These calculated values have been blurred a little, so none is exact

2H-molybdenum disulfide (space group P6₃/mmc), point defect Ti_Mo by approximate hybrid DFT (HSE06) => charge-state transition level (0/−1) referenced to the VBM 0.29 eV
wurtzite gallium nitride, Fe_Ga-Ge_Ga complex by approximate hybrid DFT (HSE06) => pairing energy (positive means attraction) for (Fe_Ga-Ge_Ga)[0] from Fe_Ga[−1] + Ge_Ga[+1] 0.09 eV
ordered Hf₀.₅Zr₀.₅O₂ (space group Pc), W_Hf-V_Hf complex, compositionally ordered alloy by approximate hybrid DFT (HSE06) (remark: the host may rearrange around W_Hf–v_Hf(+1); W_Hf–v_Hf can rearrange into a lower defect; a level of W_Hf–v_Hf may be missing) => charge-state transition level (+1/−2) referenced to the VBM 1.52 eV
monoclinic hafnium oxide, N_O-Ti_Hf complex by approximate hybrid DFT (HSE06) => pairing energy (positive means attraction) for (N_O-Ti_Hf)[+2] from N_O[+2] + Ti_Hf[0] 0.86 eV
α-quartz silica, Sn_Si-V_Si complex by approximate hybrid DFT (HSE06) (remark: Sn_Si–v_Si(0) may not be converged; Sn_Si–v_Si can rearrange into a lower defect) => pairing energy (positive means attraction) for (Sn_Si-V_Si)[0] from Sn_Si[0] + V_Si[0] 1.15 eV
C-type scandium oxide, N_O-Si_Sc complex by approximate hybrid DFT (HSE06) => charge-state transition level (0/−2) referenced to the VBM 4.99 eV
diamond-cubic germanium (space group Fd3̄m), In_Ge-Fᵢ complex by approximate hybrid DFT (HSE06) => pairing energy (positive means attraction) for (In_Ge-Fᵢ)[−2] from In_Ge[−1] + Fᵢ[−1] -0.41 eV
alpha-Al2O3 (space group R-3c), vacancy of Al next to interstitial H by approximate hybrid DFT (HSE06) (remark: v_Al can rearrange into a lower defect) => pairing energy (positive means attraction) for (V_Al-Hᵢ)[−2] from V_Al[−3] + Hᵢ[+1] 2.59 eV
LaAlO₃ (lanthanum aluminate) (space group R3̄c), Siᵢ diffusion, rhombohedral, neutral charge state by approximate hybrid DFT (HSE06) (remark: r2SCAN's barrier changed by -0.34 eV from the smaller supercell to the larger, so it may not be converged in the cell's size) => 3D migration barrier 0.91 eV
β-silicon nitride (space group P6₃/m), B_Si-B_Si complex by approximate hybrid DFT (HSE06) (remark: the host may rearrange around B_Si–B_Si(0)) => pairing energy (positive means attraction) for neutral defects 1.08 eV
2H-tungsten diselenide (space group P6₃/mmc), Hᵢ-Hᵢ complex by approximate hybrid DFT (HSE06) => pairing energy (positive means attraction) for (Hᵢ-Hᵢ)[+2] from Hᵢ[+1] + Hᵢ[+1] -0.02 eV
monoclinic gallium oxide, S_O-Si_Ga complex by approximate hybrid DFT (HSE06) => charge-state transition level (+3/+1) referenced to the VBM 1.5 eV
wurtzite aluminum nitride (space group P6₃mc), Ge_Al-O_N complex by approximate hybrid DFT (HSE06) => pairing energy (positive means attraction) for neutral defects 3.14 eV
4H-silicon carbide, Mg_Si-V_C complex by approximate hybrid DFT (HSE06) => pairing energy (positive means attraction) for EF = Ev + Eg/2 3.18 eV
zinc-blende aluminum arsenide (space group F4̄3m), Be_Al-Be_Al complex by approximate hybrid DFT (HSE06) => pairing energy (positive means attraction) for (Be_Al-Be_Al)[−2] from Be_Al[−1] + Be_Al[−1] -0.59 eV
cubic yttrium oxide (space group Ia3̄), Ca_Y-Si_Y complex by approximate hybrid DFT (HSE06) => pairing energy (positive means attraction) for EF = Ev + Eg/2 0.13 eV
h-boron nitride (space group P6₃/mmc), Be_B-V_N complex by approximate hybrid DFT (HSE06) => pairing energy (positive means attraction) for (Be_B-V_N)[0] from Be_B[−1] + V_N[+1] 3.13 eV
rock-salt magnesium oxide, B_Mg-Na_Mg complex by approximate hybrid DFT (HSE06) => charge-state transition level (−1/−2) referenced to the VBM 6.14 eV
c-silicon, Au_Si-Sn_Si complex by approximate hybrid DFT (HSE06) => pairing energy (positive means attraction) for (Au_Si-Sn_Si)[+1] from Au_Si[+1] + Sn_Si[0] 0.59 eV
zinc-blende GaP (space group F-43m), S on P's site next to a vacancy of P by approximate hybrid DFT (HSE06) (remark: S_P–v_P(-2) can rearrange into a lower defect; S_P–v_P can rearrange into a lower defect; v_P(-3) can rearrange into a lower defect; v_P can rearrange into a lower defect; a lower state of v_P(-3) may be missing) => pairing energy (positive means attraction) for n-type limit, EF = Ec 1.31 eV